Estimated by a model fitted to DFT

surrogate HSE06 run on periclase (MgO), complex of chlorine replacing an oxygen atom and interstitial fluorine finished: complex binding energy, Cl_O(+1) + F_i(-1) → Cl_O–F_i(0) = 0.88 eV
ML-HSE06 run on wurtzite AlN, substitutional Te on the N sublattice next to Ti on the Al site (remark: shallow levels aren't counted) finished: location of ε(0/-1) above the valence band edge = 5.51 eV
surrogate HSE06 run on corundum (Al2O3), Ta_Al substitutional defect in the first coordination shell of the Ti_Al substitutional defect (remark: shallow levels aren't counted) finished: thermodynamic charge transition level (0/-1) from the valence band = 6.44 eV
ML-predicted HSE06 run on sphalerite (ZnS), Cu-on-Zn substitution immediately neighbouring a single Ag atom replacing Zn (remark: shallow levels aren't counted) finished: thermodynamic +1/0 level above the valence band = 0.12 eV
ML-HSE06 run on ZnTe, 0 state of interstitial Si, zinc-blende finished: migration enthalpy = 0.57 eV
ML-HSE06 run on bixbyite In2O3, C on the In site next to Zr substituting for In finished: binding energy with pair and constituents neutral = 0.2 eV
ML-estimated HSE06 run on wurtzite GaN [P63mc], aluminum replacing a gallium atom paired with antimony at a gallium site finished: binding energy of the neutral pair = -0.02 eV
ML-estimated r2SCAN run on Y3Al5O12, -1 state of interstitial I atoms, garnet finished: kinetic barrier to long-range diffusion = 1.14 eV
surrogate HSE06 run on HfZrO4 [Pc], Y_Hf substitutional defect in the first coordination shell of Be occupying one Hf site, an ordered alloy finished: binding energy (positive if they attract) (between neutral defects) = 1.43 eV
surrogate HSE06 run on zinc-blende GaAs, complex of La at a site normally held by Ga and Hf at a site normally held by Ga at nearest-neighbour separation finished: binding energy (positive if they attract) (between neutral defects) = 0.05 eV
ML-HSE06 run on ZnSe [F-43m], interstitial Zr diffusion, zinc-blende, charge +2 finished: rate-limiting migration barrier = 1.52 eV
ML-predicted HSE06 run on crystalline InGaZnO4, with Ga and Zn ordered in rows, Ca on the In sublattice in the first coordination shell of Fe on the Ga sublattice finished: stabilization energy of the pair in Ca_In(0) + Fe_Ga(0) → Ca_In–Fe_Ga(0) = 0.37 eV
ML-estimated HSE06 run on wurtzite ZnO, interstitial Cu beside a Re atom occupying a Zn site finished: pair binding energy at total charge +2 = -0.24 eV
ML-predicted HSE06 run on monoclinic ZrO2, complex of Cu substituting for Zr and substitutional Y on the Zr sublattice (remark: shallow levels aren't counted) finished: ε(0/-1) − E_V = 0.95 eV
estimated HSE06 run on monoclinic HfO2, first-neighbour pair formed by an extra O atom between lattice sites and Al substituting for Hf (remark: shallow levels aren't counted) finished: 0/-1 level below the conduction band minimum = 4.21 eV
ML-HSE06 run on InP [F-43m], vacancy-mediated Cd diffusion, zinc-blende, on In's site, paired with a vacancy of In, charge -4 finished: long-range migration barrier = 1.83 eV
ML-predicted HSE06 run on tetragonal SrTiO3, one Zr atom in place of a host Sr atom with one N atom in place of a host O atom as its nearest neighbour finished: reaction energy gain for N_O(-1) + Zr_Sr(+2) → N_O–Zr_Sr(+1) = 0.27 eV
estimated HSE06 run on alpha-Ge, Sb_Ge-Na_i pair finished: binding energy with pair and constituents neutral = -0.03 eV
ML-estimated HSE06 run on rutile GeO2 [P42/mnm], Se on O's site next to Ta on Ge's site finished: binding energy in the neutral charge state = -0.14 eV
ML-predicted DFT-HSE06 run on C [Fd-3m], vanadium (V, which isn't a vacancy) on C's site next to interstitial Li (remark: shallow levels aren't counted) finished: (+1/0) thermodynamic transition level above the valence band edge = 2.57 eV
ML-r2SCAN run on 4H-SiC, -2 state of Fe_Si–V_Si pair finished: activation energy for migration = 3.5 eV
estimated HSE06 run on beta-Ga2O3 [C2/m], Na at an interstitial site and Ge at a site normally held by Ga side by side finished: binding energy for Ge_Ga(+1) + Na_i(+1) → Ge_Ga–Na_i(+2) = -0.37 eV
ML-HSE06 run on YOF, +6 state of diffusing Te interstitials, rhombohedral finished: migration barrier = 2.98 eV
ML-estimated HSE06 run on HfSiO4 [I41/amd], Fe migration by the interstitial mechanism, zircon-type, charge +1 finished: activation energy for migration = 0.47 eV
ML-predicted r2SCAN run on Ir, Ga_Ir–V_Ir complex, fcc finished: migration barrier = 2.36 eV
ML-predicted HSE06 run on rhombohedral perovskite LaAlO3, Be substituting for La with a single Mo atom replacing Al as its nearest neighbour (remark: shallow levels aren't counted) finished: location of ε(+1/0) above the valence band edge = 3.07 eV
estimated HSE06 run on silicon, nearest-neighbor pair of an extra, interstitial chlorine atom and gold on the silicon site finished: reaction energy gain for Au_Si(+1) + Cl_i(+1) → Au_Si–Cl_i(+2) = 0.67 eV
ML-predicted HSE06 run on zinc-blende GaP, Hf on Ga's site next to a vacancy of Ga (remark: shallow levels aren't counted) finished: transition level above valence band (+1/0) = 0.13 eV
surrogate HSE06 run on beta-Si3N4, Y occupying one Si site in the first coordination shell of substitutional K on the Si site finished: binding energy, neutral complex from neutral partners = 1.57 eV
ML-HSE06 run on BAs, N atom at an interstitial site with charge 0, zinc-blende finished: migration barrier = 1.42 eV
estimated HSE06 run on bixbyite Sc2O3, La occupying one Sc site with In at a site normally held by Sc as its nearest neighbour (remark: shallow levels aren't counted) finished: location of ε(+1/0) above the valence band edge = 0.49 eV
surrogate HSE06 run on SiGe, ordered as zinc blende (the real alloy is random), F interstitial and the Sn-on-Si substitution on neighbouring sites finished: binding energy in the neutral charge state = 0.06 eV